These calculated values have been blurred a little, so none is exact.

The conduction band lineup (film measured from the substrate) that approximate r²SCAN+rVV10 with HSE06 band edges assigns to Y2Ti2O7 (100) on ScTaO4 (010) is -1.69 eV.
We report the approximate DFT (r2SCAN) grain-boundary segregation free energy ΔG_seg for Ir with Os in solid solution (400 K) as -0.06 eV.
In approximate hybrid DFT (HSE06), the metastable (+/0) defect level below the bottom of the conduction band associated with Ge(La) in A-type La2O3 is 0.98 eV.
For Hf(Si)–Va(N) in β-N4Si3 (P63/m), the (3+/+) defect level above the top of the valence band at the approximate hybrid DFT (HSE06) level of theory is 0.59 eV.
We report the approximate DFT (r2SCAN) ideal work of separation with unrelaxed surfaces for crystalline NbWC2 on amorphous HfO2 with 7 O/nm² between them (remark: a learned potential made the glass) as 2.2 J m⁻².
Using approximate hybrid DFT (HSE06), we find that the (−/2−) defect level above the top of the valence band for C on N's site next to Ca on Ga's site in wurtzite GaN (P63mc) is about 3.36 eV.
